Predictions of a model fitted to DFT for possibly hypothetical materials (not calculations).

ML-r2SCAN meta-GGA gives monoclinic Cs$_{3}$GaO$_{3}$ (space group C2/m) (remark: without LO-TO splitting) a highest-frequency Γ mode without LO–TO splitting of 614 cm^-1.

ML-r2SCAN+rVV10 gives amorphous Hf$_{0.69}$Si$_{0.31}$O$_{1.66}$N$_{0.23}$ (remark: a learned potential made the glass) a modulus of elasticity in tension of 129 GPa.

ML-r2SCAN+rVV10 predicts that a single germanium impurity atom in rhombohedral Sb (space group R$\bar{3}$m) has a solution energy referenced to the solute's elemental chemical potential of 0.27 eV.

ML-r2SCAN+rVV10 predicts that amorphous SrO–HfO$_{2}$–Sc$_{2}$O$_{3}$ (53.8 mol% SrO, 36.3 mol% HfO$_{2}$, 9.9 mol% Sc$_{2}$O$_{3}$) (remark: a learned potential made the glass) has a material density of 5.90 g/cm3.